Estimates for ideal, clean interfaces

## P63/mmc NiSb(10-10) on I4/mmm Sr3Ti2O7(001)
ML-r2SCAN+rVV10 results
remark: this method failed a lab check: work of separation
work of separation: 0.65 J/m2

## Ima2 Ba2In2O5(100) on F-43m InP(110)
ML-r2SCAN+rVV10 results
work of separation: 2.19 J/m2

## I41/a BaWO4(001) on I4/mmm Ca2ZnN2(001)
ML-r2SCAN+rVV10 results
work of separation: 0.63 J/m2

## Ga(001)/tetragonal GeO2(101) junction
ML-r2SCAN+rVV10 results
remark: this method failed a lab check: work of separation
work of separation: 1.27 J/m2

## Pt2Te3(0001)/Ba3P4(010) junction
ML-r2SCAN+rVV10 results
remark: this method failed a lab check: work of separation
work of separation: 0.5 J/m2

## Y3TaO7(010)/Bi2SiO5(100) junction
ML-r2SCAN+rVV10 results
work of separation: 1.54 J/m2

## FeP2(001)/Sr2Sn(100) junction
ML-r2SCAN+rVV10 results
work of separation: 1.76 J/m2

## R-3m PtTe(0001) on Pnnm Ti2Se(100)
ML-r2SCAN+rVV10 results
work of separation: 1.55 J/m2

## Nb5Se4(110)/MgB2(10-11) junction
ML-r2SCAN+rVV10 results
work of separation: 1.48 J/m2

## Pnma BeAl2O4(101) on R-3 MnTiO3(01-12)
ML-r2SCAN+rVV10 results
work of separation: 2.15 J/m2

## PrB6(111)/HfSe2(0001) junction
ML-r2SCAN+rVV10 results
remark: this method failed a lab check: work of separation
work of separation: 0.41 J/m2

## P-31m CdAs2O6(10-12) on Fm-3m NaF(100)
ML-r2SCAN+rVV10 results
work of separation: 0.57 J/m2

## MoSe2(0001)/ε-GaSe(0001) junction
ML-r2SCAN+rVV10 results
work of separation: 0.28 J/m2

## NbIr(110)/SnO2(100) junction
ML-r2SCAN+rVV10 results
remark: this method failed a lab check: work of separation
work of separation: 3.14 J/m2

## Cmcm YGe3(010) on F-43m InP(110)
ML-r2SCAN+rVV10 results
remark: this method failed a lab check: work of separation
work of separation: 1.6 J/m2

## Ir(001) in contact with CaTiO3(100)
ML-r2SCAN+rVV10 results
remark: this method failed a lab check: a work of adhesion's change between two substrates
work of separation: 1.7 J/m2

## Ca(111) in contact with HfN(110)
ML-r2SCAN+rVV10 results
remark: this method has passed no lab check, and failed one on pairs that react
work of separation: 2.66 J/m2

## Tl(0001)/FePt(101) junction
ML-r2SCAN+rVV10 results
work of separation: 2.01 J/m2

## Pm-3m LaCd(110) on P-4m2 AlGaAs2(100) [zincblende (110)]
ML-r2SCAN+rVV10 results
remark: this method failed a lab check: work of separation
work of separation: 1.89 J/m2

## NdHg(110)/Al(100) junction
ML-r2SCAN+rVV10 results
work of separation: 1.95 J/m2

## PtGe(001)/SrMg2Sb2(0001) junction
ML-r2SCAN+rVV10 results
remark: this method failed a lab check: work of separation
work of separation: 1.18 J/m2

## WB2(10-12)/RbAlF4(100) junction
ML-r2SCAN+rVV10 results
remark: this method failed a lab check: work of separation
work of separation: 0.65 J/m2

## Fddd TiSi2(001) on Fm-3m TbN(100)
ML-r2SCAN+rVV10 results
remark: this method failed a lab check: work of separation
work of separation: 1.97 J/m2

## Fm-3m Au(111) on C2/m Gd3BiO3(001)
ML-r2SCAN+rVV10 results
remark: this method failed a lab check: work of separation
work of separation: 1.17 J/m2